Estimated by a model fitted to DFT

Within ML-predicted HSE06, a nearest-neighbor F(O)–Cu(i) pair in quartz (silica) (P3_221, no. 154) is found to have a binding energy (positive if they attract) (between neutral defects) of 4.15 eV. Within estimated HSE06, a nearest-neighbor Mn(i)–N(i) pair in AlN (aluminum nitride) is found to have a binding energy (positive if they attract) (Mn_i(0) + N_i(-3) → Mn_i–N_i(-3)) of 1.08 eV. Within surrogate HSE06, a nearest-neighbor C(B)–Mo(B) pair in BN (boron nitride) (F-43m, no. 216) is found to have a binding energy (positive if they attract) (C_B(+1) + Mo_B(+2) → C_B–Mo_B(+3)) of -1.2 eV. Within ML-estimated HSE06, a nearest-neighbor Be(Ga)–N(i) pair in GaN (gallium nitride) is found to have a binding energy (positive if they attract) (Be_Ga(0) + N_i(+2) → Be_Ga–N_i(+2)) of 2.75 eV. Within ML-predicted HSE06, Ge on Ga's site next to La on Ga's site in zinc-blende GaAs (F-43m) is found to have a binding energy (positive if they attract) (Ge_Ga(+1) + La_Ga(0) → Ge_Ga–La_Ga(+1)) of 0.06 eV. Within ML-HSE06, S on O's site next to interstitial H in Si2N2O (Cmc21) is found to have a binding energy (positive if they attract) (S_O(0) + H_i(+1) → S_O–H_i(+1)) of 0.47 eV. Within ML-predicted HSE06, a nearest-neighbor Vac(Ca)–N(i) pair in cubic calcium fluoride is found to have a binding energy (positive if they attract) (v_Ca(+1) + N_i(+2) → v_Ca–N_i(+3)) of 2.5 eV. A nearest-neighbor B(C)–Be(Si) pair in 3C-silicon carbide (F-43m, no. 216) was studied in ML-estimated HSE06, where its binding energy (positive if they attract) (B_C(0) + Be_Si(0) → B_C–Be_Si(0)) equals 1.7 eV. In on Al's site next to S on O's site in α-Al2O3 (R-3c) was studied in ML-predicted HSE06, where its binding energy (positive if they attract) (In_Al(0) + S_O(+1) → In_Al–S_O(+1)) equals 0.33 eV. Within ML-estimated HSE06, a nearest-neighbor Al(Zn)–Sc(Zn) pair in zinc blende ZnS is found to have a binding energy (positive if they attract) (Al_Zn(+1) + Sc_Zn(+1) → Al_Zn–Sc_Zn(+2)) of -0.32 eV. A nearest-neighbor Cl(O)–Hf(Zr) pair in monoclinic zirconia (P2_1/c, no. 14) was studied in surrogate HSE06, where its binding energy (positive if they attract) (between neutral defects) equals 0.09 eV. Within ML-estimated HSE06, a nearest-neighbor Li(Ga)–Sc(In) pair in CuAu-I ordered In0.5Ga0.5As (long-range-ordered alloy) is found to have a binding energy (positive if they attract) (Fermi level at the conduction band's bottom) of -0.05 eV. A nearest-neighbor F(O)–Mn(i) pair in monoclinic hafnium oxide (P2_1/c, no. 14) was studied in ML-predicted HSE06, where its binding energy (positive if they attract) (F_O(+1) + Mn_i(+1) → F_O–Mn_i(+2)) equals -0.14 eV. A nearest-neighbor Nb(In)–S(O) pair in bixbyite indium oxide was studied in estimated HSE06, where its binding energy (positive if they attract) (Nb_In(+2) + S_O(+6) → Nb_In–S_O(+8)) equals -2.69 eV.